Surrogate-model predictions

crystal	theory	work per unit area to separate the interface into two free surfaces [J m-2]
cubic ZrMo2(110) covered by cubic ZrIr3(110)	ML-predicted r2SCAN+rVV10	6.5
trigonal TiS2(0001) covered by cubic BAs(111)B	ML-predicted r2SCAN+rVV10	0.9